Within ML-DFT (r2SCAN), the (110) surface of LaW3Si (I4mm) is found to have a workfunction of 3.68 eV. V_Fe^× in Fe2AgGe2As2S10 (P-1, triclinic) (Fe-rich growth conditions) was studied in ML-DFT (r2SCAN), where its energy of formation equals 1.50 eV. Ti4In2C (Pnnm, orthorhombic) was studied in ML-DFT (r2SCAN), where its plasma frequency equals 2.06 eV. A (100) slab of Ba11Sc8Bi14 (C2/m, monoclinic) was studied in ML-DFT (r2SCAN), where its specific surface energy equals 0.46 J/m^2. Within ML-r2SCAN+rVV10, Rb2Sr3Bi4 (P2_1/c, monoclinic) is found to have a bulk modulus of 24.5 GPa. Pb-doped Ir at 700 K was studied in ML-DFT (r2SCAN), where its ΔG_seg at grain boundaries equals -1.30 eV. BaSrSiZrO6 (P2_1, monoclinic) was studied in ML-DFT (r2SCAN), where its ε_inf equals 4.17. Zr4AlTe3 (Pm-3m, cubic) was studied in ML-DFT (r2SCAN), where its bulk modulus equals 90 GPa. Within ML-DFT (r2SCAN), the YIr2/In2AsP(110) interface is found to have an interfacial energy γ of 0.31 J/m^2. Within ML-r2SCAN+rVV10 with HSE06 band edges, P-3m1 SrZn2P2(0001) on R-3m RbDyO2(10-14) (remark: 4f levels left out) is found to have an E_v(SrZn2P2) - E_v(RbDyO2) of 2.43 eV. A (101) slab of Rb3Sc2Au3S18 (Imm2, orthorhombic) (from the bulk band edges) was studied in ML-hybrid DFT (HSE06), where its ionization potential (IP) equals 5.34 eV. Within ML-r2SCAN+rVV10, amorphous Zn75Si19W6 oxide (remark: a learned potential made the glass) is found to have an E-modulus of 82 GPa.